Surrogate-model predictions

Formula & Symmetry & System & Method & Remark & Result \\
\hline
monoclinic HfO$_{2}$ & - & complex of interstitial nickel and oxygen-site fluorine (Ni$_{i}$–F$_{O}$) & ML-estimated HSE06 hybrid DFT & shallow levels aren't counted & E(+/0) - E$_{VBM}$ 4.98 eV \\
CdTe & - & complex of cadmium-site zirconium and cadmium-site silicon (ZrCd–SiCd) & estimated HSE06 hybrid DFT & shallow levels aren't counted & E(4+/2+) - E$_{VBM}$ 0.7 eV \\
h-BN & P6$_{3}$/mmc & complex of boron-site silicon and boron-site calcium (SiB–CaB) & ML-HSE06 hybrid DFT & shallow levels aren't counted & E(-/2-) - E$_{VBM}$ 4.52 eV \\
ZnO & - & complex of interstitial vanadium and zinc-site indium & surrogate HSE06 hybrid DFT & shallow levels aren't counted & E(4+/3+) - E$_{VBM}$ 0.74 eV \\